# Neural-network predictions (not first-principles results)

1. amorphous Si60Ta40 oxide: ML-hybrid DFT (HSE06) (remark: a learned potential made the glass) predicted gap with tail states 5.2 eV
2. non-crystalline Si15As25Se60: ML-hybrid DFT (HSE06) (remark: a learned potential made the glass) predicted gap without tail states 2.5 eV
3. non-crystalline Ge5Sb91S4: ML-hybrid DFT (HSE06) (remark: a learned potential made the glass) predicted gap without tail states 1.3 eV
4. non-crystalline Ga8Si3As55Te13Se21: ML-hybrid DFT (HSE06) (remark: a learned potential made the glass) predicted gap without tail states 1.7 eV
5. amorphous As81Ti10Mg9 oxide: ML-hybrid DFT (HSE06) (remark: a learned potential made the glass) predicted gap with tail states 4.3 eV
6. non-crystalline Ga4Si10Te86: ML-hybrid DFT (HSE06) (remark: a learned potential made the glass) predicted gap without tail states 1.3 eV
7. non-crystalline Si0.58Sc0.2Al0.13La0.09O1.029N0.507: ML-DFT (r2SCAN) (remark: a learned potential made the glass) predicted gap with tail states 3.2 eV
8. non-crystalline Al0.71Si0.29O1.478N0.111: ML-DFT (r2SCAN) (remark: a learned potential made the glass) predicted gap with tail states 3.8 eV
9. non-crystalline 68.3SiO2-19.9Al2O3-4.3Y2O3-7.5TiO2 (mol%): ML-DFT (r2SCAN) (remark: a learned potential made the glass) predicted gap with tail states 3.4 eV
10. amorphous Ge55Te45: ML-r2SCAN+D3 (remark: a learned potential made the glass) predicted gap without tail states 1.0 eV
11. non-crystalline Ge17Si12S71: ML-hybrid DFT (HSE06) (remark: a learned potential made the glass) predicted gap without tail states 3.3 eV
12. non-crystalline 36.9La2O3-35.4SiO2-16.9Al2O3-10.8MgO (mol%): ML-DFT (r2SCAN) (remark: a learned potential made the glass) predicted gap with tail states 4.3 eV